Estimated by a model fitted to DFT

HfO2 in Pca21, W_Hf substitutional defect with H at an interstitial site as its nearest neighbour | ML-predicted HSE06 (remark: shallow levels aren't counted) | transition level above valence band (+3/+2): 2.91 eV
4H-SiC, Te_Si-O_i complex | estimated HSE06 (remark: shallow levels aren't counted) | transition level above valence band (+2/0): 1.44 eV